Pb(001) in contact with TaN-ended Ta2N(11−21) / ML-r²SCAN+rVV10 (remark: this method failed a lab check) / W_adh (upper limit 2 × metal surface energy) 0.92 J m-2
RuAl(110) on ThO2(111) (fluorite structure) / ML-r²SCAN+rVV10 (remark: this method failed a lab check) / W_adh (upper limit 2 × metal surface energy) 1.30 J m-2
Al3Sc(111) in contact with MgCO3(10−14) / ML-r²SCAN+rVV10 (remark: this method failed a lab check) / W_adh (upper limit 2 × metal surface energy) 0.465 J m-2
Ir(111) in contact with YTaO4(010) / ML-r²SCAN+rVV10 (remark: this method failed a lab check) / W_adh (upper limit 2 × metal surface energy) 0.81 J m-2
Sb(0001) in contact with Sr-ended SrHfO3(010) / ML-r²SCAN+rVV10 (remark: this method failed a lab check) / W_adh (upper limit 2 × metal surface energy) 0.370 J m-2
Mg(0001) in contact with TaN-ended ε-TaN-structured TaN(11−21) / ML-r²SCAN+rVV10 (remark: this method failed a lab check) / W_adh (upper limit 2 × metal surface energy) 1.33 J m-2
Ir(001) in contact with HfSiO4(100) / ML-r²SCAN+rVV10 (remark: this method failed a lab check) / W_adh (upper limit 2 × metal surface energy) 1.29 J m-2
Ir(111) on Sn-ended Ti2SnC(0001) (211 MAX structure) / ML-r²SCAN+rVV10 (remark: this method failed a lab check) / W_adh (upper limit 2 × metal surface energy) 3.20 J m-2
Zn(0001) in contact with YF3(001) / ML-r²SCAN+rVV10 (remark: this method failed a lab check) / W_adh (upper limit 2 × metal surface energy) 0.446 J m-2
Y(0001) in contact with BaO(001) / ML-r²SCAN+rVV10 (remark: this method failed a lab check) / W_adh (upper limit 2 × metal surface energy) 1.13 J m-2
Cu3Au(111) in contact with Ta-ended Ta2AlC(0001) / ML-r²SCAN+rVV10 (remark: this method failed a lab check) / W_adh (upper limit 2 × metal surface energy) 3.23 J m-2
Sr(111) in contact with HfC(001) / ML-r²SCAN+rVV10 (remark: this method failed a lab check) / W_adh (upper limit 2 × metal surface energy) 0.85 J m-2